Compound & Space group & Functional & Electron polaron binding energy [meV] \\
\hline
trigonal LaLi$_{3}$Sb$_{2}$ & #164 & ML-r²SCAN & 11 \\
triclinic BiDySr$_{2}$O$_{6}$ & #1 & ML-r²SCAN & 127 \\
monoclinic Hg$_{2}$CuBS$_{4}$ & #4 & ML-r2SCAN+rVV10 and r2SCAN & 11 \\
monoclinic Al$_{2}$BiS$_{4}$ & #5 & ML-r2SCAN+rVV10 and r2SCAN & 81 \\
orthorhombic SnSrSi$_{2}$O$_{6}$ & #63 & ML-r²SCAN & 179 \\
trigonal NdO$_{2}$H & #150 & ML-r²SCAN & 173 \\
orthorhombic magnesium chloride & #60 & ML-r²SCAN & 92 \\
Zn5PoS4 & P3m1 & ML-r²SCAN & 20 \\
hexagonal HoYH$_{2}$S$_{2}$ & #187 & ML-r²SCAN & 44 \\
Mo3Se4O2 & P3m1 & ML-r2SCAN+rVV10 and r2SCAN & 6 \\
rhombohedral K$_{2}$GeTeO$_{6}$ & #146 & ML-r²SCAN & 139 \\
triclinic ScGeTeSe$_{4}$Cl$_{2}$ & #2 & ML-r2SCAN+rVV10 and r2SCAN & 41 \\
monoclinic SrPtAs$_{2}$O$_{8}$ & #9 & ML-r²SCAN & 201 \\
BaPr2PdO5 & P4/mbm & ML-r²SCAN & 250 \\
tetragonal Hf$_{3}$GeO$_{8}$ & #121 & ML-r²SCAN & 242 \\
monoclinic indium(III) iodide & #12 & ML-r2SCAN+rVV10 and r2SCAN & 34 \\